Machine-learning estimates, not calculations

Crystal; Symmetry; System; Theory; Result
Ge-I; -; complex of a Te substitutional and interstitial Li (Te_Ge–Li_i); ML-HSE06 hybrid DFT; E_bind (Te_Ge^{2+} + Li_i^{1+} + 2 e⁻ ⇌ (Te_Ge-Li_i)^{1+}, positive means attraction) 0.06 eV
zincite (ZnO); -; complex of C on the O site and Mo on the Zn site (C_O–Mo_Zn); estimated HSE06 hybrid DFT; E_bind (C_O^{0} + Mo_Zn^{2+} ⇌ (C_O-Mo_Zn)^{2+}, positive means attraction) 1.61 eV
rhombohedral LaAlO3; R-3c; Na on La's site next to S on O's site; estimated HSE06 hybrid DFT; E_bind (Na_La^{2-} + S_O^{2+} ⇌ (Na_La-S_O)^{0}, positive means attraction) 1.28 eV
Si-I; -; complex of interstitial Co and interstitial N (Co_i–N_i); ML-predicted HSE06 hybrid DFT; E_bind (Co_i^{1+} + N_i^{1-} ⇌ (Co_i-N_i)^{0}, positive means attraction) 1.56 eV
4H-SiC; P63mc; Lu on C's site next to Si on C's site; surrogate HSE06 hybrid DFT; E_bind (neutral pair from neutral constituents, positive means attraction) 0.48 eV
monoclinic HfO2; P21/c, #14; complex of Al on the Hf site and interstitial Na (Al_Hf–Na_i); ML-predicted HSE06 hybrid DFT; E_bind (Al_Hf^{0} + Na_i^{1+} ⇌ (Al_Hf-Na_i)^{1+}, positive means attraction) 0.84 eV
ZnTe; F-43m; La on Zn's site next to N on Te's site; ML-predicted HSE06 hybrid DFT; E_bind (neutral pair from neutral constituents, positive means attraction) 3.09 eV
alpha-GaN; -; complex of La on the Ga site and Si on the Ga site (La_Ga–Si_Ga); ML-estimated HSE06 hybrid DFT; E_bind (EF at the VBM, positive means attraction) 0.02 eV
HfZrO4; Pc, #7; complex of Mg on the Hf site and interstitial Li (Mg_Hf–Li_i), an ordered alloy; ML-predicted HSE06 hybrid DFT; E_bind (neutral pair from neutral constituents, positive means attraction) 4.94 eV
zinc-blende SiGe; F-43m; As on Ge's site next to interstitial Be, an ordered alloy; ML-estimated HSE06 hybrid DFT; E_bind (EF at the VBM, positive means attraction) -0.53 eV
m-ZrO2; -; complex of interstitial Mn and interstitial vanadium; ML-HSE06 hybrid DFT; E_bind (Mn_i^{1-} + vanadium_i^{1-} ⇌ (Mn_i-vanadium_i)^{2-}, positive means attraction) 0.54 eV
zinc-blende GaAs; F-43m; Be on Ga's site next to F on As's site; ML-predicted HSE06 hybrid DFT; E_bind (neutral pair from neutral constituents, positive means attraction) 1.45 eV
2H-MoS2; P63/mmc, #194; complex of B on the Mo site and Se on the S site (B_Mo–Se_S); ML-predicted HSE06 hybrid DFT; E_bind (B_Mo^{1-} + Se_S^{0} ⇌ (B_Mo-Se_S)^{1-}, positive means attraction) 0.16 eV
α-quartz GeO2; P3121, #152; complex of B on the Ge site and Mg on the Ge site (B_Ge–Mg_Ge); surrogate HSE06 hybrid DFT; E_bind (B_Ge^{1-} + Mg_Ge^{0} ⇌ (B_Ge-Mg_Ge)^{1-}, positive means attraction) 1.03 eV
α-quartz SiO2; P3221, #154; complex of F on the O site and interstitial Cu (F_O–Cu_i); ML-HSE06 hybrid DFT; E_bind (F_O^{1-} + Cu_i^{1+} ⇌ (F_O-Cu_i)^{0}, positive means attraction) 2.59 eV
bixbyite In2O3; Ia-3, #206; complex of Be on the In site and Sn on the In site (Be_In–Sn_In); ML-estimated HSE06 hybrid DFT; E_bind (Be_In^{0} + Sn_In^{1+} ⇌ (Be_In-Sn_In)^{1+}, positive means attraction) 0.15 eV
cubic CeO2; -; complex of In on the Ce site and Te on the O site (In_Ce–Te_O); estimated HSE06 hybrid DFT; E_bind (neutral pair from neutral constituents, positive means attraction) 2.04 eV
β-Si3N4; -; complex of Li on the Si site and a missing Si atom (Li_Si–V_Si); ML-estimated HSE06 hybrid DFT; E_bind (Li_Si^{3-} + V_Si^{2-} ⇌ (Li_Si-V_Si)^{5-}, positive means attraction) -1.62 eV
cubic Y2O3; -; complex of W on the Y site and Zr on the Y site (W_Y–Zr_Y); surrogate HSE06 hybrid DFT; E_bind (neutral pair from neutral constituents, positive means attraction) 0.57 eV
C; Fd-3m; Ag on C's site next to interstitial Cu; surrogate HSE06 hybrid DFT; E_bind (Ag_C^{2-} + Cu_i^{0} ⇌ (Ag_C-Cu_i)^{2-}, positive means attraction) 4.06 eV
zinc-blende InP; F-43m; Be on In's site next to I on P's site; surrogate HSE06 hybrid DFT; E_bind (Be_In^{1-} + I_P^{2+} ⇌ (Be_In-I_P)^{1+}, positive means attraction) 1.01 eV
wurtzite AlN; -; complex of B on the Al site and La on the Al site (B_Al–La_Al); estimated HSE06 hybrid DFT; E_bind (EF at the CBM, positive means attraction) 0.67 eV
alpha-Al2O3; -; complex of Re on the Al site and Se on the O site (Re_Al–Se_O); ML-estimated HSE06 hybrid DFT; E_bind (EF at midgap, positive means attraction) 0.6 eV
GaSb-I; -; complex of interstitial Co and interstitial Cu (Co_i–Cu_i); ML-predicted HSE06 hybrid DFT; E_bind (Co_i^{1+} + Cu_i^{1+} ⇌ (Co_i-Cu_i)^{2+}, positive means attraction) -0.08 eV